About these data: all values are estimated by a machine-learned model of the named method and are neither calculated nor measured. Some random noise has been added.

The predicted relaxed separation energy per unit area for Mo(110) deposited over H at 2/3 monolayer coverage on LaScO3(001) (orthorhombic perovskite structure) (remark: this method failed a lab check: a work of adhesion's change between two substrates), using ML-r2SCAN+rVV10, is 1.4 J/m2.
Next is Ti at an interstitial site at the buried interface of PdSi-covered Ge(001) (remark: an idealized interface), where ML-r2SCAN puts the bulk-to-interface transfer energy (dopant energy at the best interface site minus that in the semiconductor) at -2.6 eV.
The short answer is that the ML-HSE06 pair binding energy (energy of the isolated neutral defects minus that of the neutral pair) for interstitial Cr directly beside the As-on-Si substitution in Si is 0.4 eV.
The ML-HSE06 functional places the pair binding energy for Si3N4 with the O_i defect sitting right next to the Fe_i defect (remark: all defects neutral) at 3.90 eV.
